Calculated results with some random noise added

approximate r2SCAN run on Al2O3 in C2/m, Ru in interstitial configuration, q = +1, θ-phase, unpaired electrons: 1 finished: kinetic barrier to long-range diffusion (along [0 1 0]) = 0.17 eV
approximate HSE06 run on SiC, N on the Si site paired with a Si vacancy carrying total charge +1, 4H (remark: In r2SCAN a form with the empty site further from the guest, or the host further rearranged, lies up to 0.9 eV below the lowest compact form; In r2SCAN the search met a form with two or more host atoms on other elements' sites, 7.3 eV under the path's top; The program warned of excitonic_instability at the lowest form or on the highest hop, so an electronic state may not be the lowest; At the highest saddle the closed shell isn't the lowest electronic state) finished: migration barrier (within the (0 0 1) plane) = 7.42 eV